Machine-learning estimates, not calculations

## Pm-3m PrHg (110) grown on C2/m Ni3Sn4 (100)
ML-predicted r²SCAN+rVV10 results
work of interfacial separation: 2.5 J/m2